Within ML-DFT-r2SCAN, the (110) surface of Ag7PbPa8Ti8S32 (Fmm2) is found to have a work function Φ of 4.44 eV.